Surrogate-model predictions

Task: estimate the ML-estimated r2SCAN result for P on the Hf site paired with a Hf vacancy carrying total charge -3 in monoclinic HfO2.
Answer: migration barrier 4.94 eV

Task: estimate the estimated r2SCAN result for Cl(i) in the +3 charge state in SiC (4H).
Answer: energy barrier for diffusion (excluding formation) 2.24 eV

Task: estimate the estimated HSE06 result for a complex of B in place of one Al atom and an O interstitial in wurtzite AlN [P63mc] (remark: shallow levels aren't counted).
Answer: thermodynamic +2/+1 level above the valence band 0.3 eV